ruthenium (Ru) (#194), isolated Al impurity
functional: ML-r²SCAN
E_sol relative to the pure solute element: -0.64 eV

Ni₈Mo₃Rh₃ (#87)
functional: ML-r2SCAN, from the Fermi surface
mean intraband plasma frequency: 2.93 eV

Ruddlesden-Popper K₃Zn₂F₇
functional: ML-r2SCAN+U
predicted VBM–CBM gap: 5.12 eV

zinc cyanamide (ZnCN₂) (#122), interstitial Ni (Niᵢ)
functional: an ML model of the study of a defect (r2SCAN, against HSE06's band edges)
remark: further charges may be stable
defect formation enthalpy at mid-gap E_F under the growth conditions most favourable to the defect: 3.15 eV